Machine-learning estimates for possibly hypothetical materials:

According to ML-DFT-r2SCAN, B4GeO8 (space group C2/m) has an isochoric specific heat at 298 K of 0.678 J/(g K).